Within ML-r2SCAN meta-GGA, CaRhF6 [C2/m] is found to have an electron effective mass of 20.0 electron masses.
CaMg3P2N6 [P-4] was studied in ML-HSE06 with spin-orbit coupling where it matters, over all directions, where its electron effective mass equals 0.51 electron masses.
Within ML-r2SCAN+rVV10, Ca2LaAgAsBr5 [P-3m1] is found to have an electron effective mass of 0.81 electron masses.
AgYOS [P21] was studied in ML-r2SCAN meta-GGA, where its electron effective mass equals 0.46 electron masses.